Formula, Space group, Method, Refraction index
Ca1 F1 Sc1 Se2, "P4/mmm, tetragonal", ML-DFT-HSE06, 2.45
Ga1 Gd3 O6, "Cmc21, orthorhombic", ML-DFT-HSE06, 1.96
Nb2 O4 Sr1, "Pbcm, orthorhombic", ML-DFT-r2SCAN, 2.88
AcOI, P4/nmm, ML-DFT-HSE06, 2.06
Ir1 O6 Sr1 Zr1, "P312, trigonal", ML-DFT-HSE06, 2.18
PdF2-type MgF2, -, ML-r2SCAN+U and HSE06, 1.415
Ga4 O7 Sr1, "Pmn21, orthorhombic", ML-DFT-r2SCAN, 1.79
ordered BeTe0.5Se0.5, "P-4m2, tetragonal", ML-DFT-HSE06, 2.49
Am3 Mo1 Na3 Ni3 O18 W2, "P-1, triclinic", ML-DFT-HSE06, 2.13
Cu3 Mg1 O12 Ti4, "Im-3, cubic", ML-DFT-HSE06, 2.41
Ba1 F1 Sc1 Se2, "P4/mmm, tetragonal", ML-DFT-HSE06, 2.40
Fe1 Ge1 Mg1 O4, "Pnma, orthorhombic", "ML-HSE06, on the structure from r2SCAN+U, of the electrons alone, at long wavelengths", 1.81
zircon-type PrVO4, -, ML-DFT-HSE06, 1.92
Ca14 Na1 O32 Ru1, "C2/m, monoclinic", "ML-r2SCAN, of the electrons alone, at long wavelengths", 2.06
Cs6 Ge2 O36 Sn1 Te9, "R-3m, rhombohedral", "ML-r2SCAN, of the electrons alone, at long wavelengths", 1.90
O4 V1 Y1, "P21/c, monoclinic", ML-DFT-r2SCAN, 2.04
Cu7 O22 Ru1 Sc2 Ti6, "Cm, monoclinic", ML-r2SCAN+U and HSE06, 2.41
La2NiO3F2, C2/c, ML-r2SCAN+U and HSE06, 1.94
La1 Mg1 O4 Ti1, "I4mm, tetragonal", ML-DFT-HSE06, 2.11
orthorhombic perovskite SmGaO3, -, ML-DFT-r2SCAN, 2.09
F4 H2 Sr1, "Fddd, orthorhombic", ML-DFT-HSE06, 1.406
Cu1 Ge1 O3, "Pmma, orthorhombic", ML-DFT-HSE06, 1.86
La1 Mn1 O3, "Pnma, orthorhombic", ML-DFT-HSE06, 2.31
F6 Pb1 Tl2, "P42/mnm, tetragonal", ML-DFT-HSE06, 1.644